These calculated values have been blurred a little, so none is exact

monoclinic hafnia (space group P21/c), Ba–Ti defect pair (Ba_Hf–Ti_Hf) / approximate HSE06 / association energy (Ba_Hf²⁻ + Ti_Hf⁰ → (Ba_Hf–Ti_Hf)²⁻, energy released on pairing) 1.01 eV
monoclinic ZrO2 (space group P21/c), C on O's site next to Si on Zr's site / approximate HSE06 / (4+/3+) defect level above the top of the valence band 2.86 eV
gallium nitride (GaN), As–Ca defect pair (As_N–Ca_Ga) / approximate HSE06 (remark: As_N–Ca_Ga can rearrange into a lower defect) / association energy (As_N⁺ + Ca_Ga⁺ → (As_N–Ca_Ga)²⁺, energy released on pairing) 1.35 eV
4H-silicon carbide, vacancy–O defect pair (V_Si–O_i) / approximate HSE06 (remark: v_Si–O_i can rearrange into a lower defect; v_Si can rearrange into a lower defect) / association energy (V_Si⁻ + O_i⁰ → (V_Si–O_i)⁻, energy released on pairing) 2.39 eV
alpha-aluminum oxide (space group R-3c), N–Si defect pair (N_O–Si_Al) / approximate HSE06 / (3+/2+) defect level above the top of the valence band 0.43 eV
β-gallium(III) oxide, Be–Zn defect pair (Be_Ga–Zn_Ga) / approximate HSE06 / (0/−) defect level above the top of the valence band 1.46 eV